Within ML-r2SCAN+U, Er3Hf3O8Se2 (P1, No. 1) is found to have a m_h* of 4.4 m_0.

the (101) Zr2Pt2GaBi surface (I-42d, No. 122) (from the bulk band edges) was studied in ML-hybrid DFT (HSE06), where its ionization energy equals 4.38 eV.

a film of RuAl (110) on Mg-terminated KMgF3 (001) was studied in ML-r2SCAN+rVV10 with HSE06 band edges, where its electron injection barrier equals 4.43 eV.

amorphous Cu53Si38Ti9 oxide was studied in ML-r2SCAN+rVV10 (remark: a learned potential made the glass), where its density equals 3.80 g/cm³.

Within ML-r2SCAN with HSE06 band edges, Si on Ga's site in BaSr2GaO4F (I4/mcm) (remark: further charges may be stable) is found to have an E(+/0) - E_VBM of 5.27 eV.

Within ML-DFT (r2SCAN), ordered K2.5Na2.5YO4 (Pbca, No. 61) is found to have a m_h* of 15.9 m_0.

Within ML-DFT (r2SCAN), ScCo6Sn5Ge (P-6m2, No. 187) is found to have an estimated electronic band gap of 0.00 eV.

Within ML-r2SCAN+rVV10, the cubic CdTe (110)/orthorhombic LaYO3 (100) interface (remark: this method failed a lab check) is found to have an ideal work of separation of 0.71 J/m2.